Estimates, from a fitted model

For each compound: ML-estimated heat of formation [eV/atom]; ML-estimated volume modulus [gigapascals]; ML-estimated Debye temperature Θ_D [K]; ML-estimated thermal conductivity [W/(m K)]; ML-estimated atomic volume [Å³]
Bi3Br6Cl12Cs8Na is -1.7 14.5 130 0.279 36.2
TaH2 is -0.16 185 390 38.7 7.77
TePt3 (#221) is -0.11 144 170 11.4 17.22
AuI3 is -0.06 13.0 100 0.71 37.5
LaIn8AgSe8S6 is -0.8 46.4 200 0.82 25.6
LiFe2IO7 is -1.4 132 490 4.21 10.63
La2.8Hf0.2Fe5O12 (#230) is -2.6 142 460 3.86 12.84
NaAs is -0.40 26.3 240 1.38 24.3
YIn2 is -0.56 63 230 16.1 25.2
Al3Y0.33Ti0.67 is -0.42 96 580 30.4 17.01
KYbI4 is -1.6 12.8 110 0.67 42.8
Cs4Ba2Li3Br11 is -2.2 16.0 150 0.408 34.5
Sn4.008As2.628Bi0.292 is -0.12 49.8 220 14.7 25.4
B4.222N0.99C0.01 (#166) is -0.44 218 1400 77 7.16
F6Ag2Cu is -1.4 51 260 2.17 13.17
CeAl6 is -0.31 81 410 28.6 19.77
AsClO is -1.1 13.8 190 2.03 21.5
BaTaSi2 is -0.44 71 290 6.3 23.3
Ta4Ag12S13 is -0.50 30.7 150 0.57 22.6
Rb2TiF6 (Fm-3m) is -3.4 22.3 240 1.59 16.70
Pd7HgSi8 is -0.46 150 330 23.1 15.09
MnNi2O4 is -1.6 175 500 6.8 9.85
HfAl0.76Pd2.24 is -0.9 162 210 12.0 16.13
LaS3 (Pm-3m) is -1.6 57 280 3.07 22.3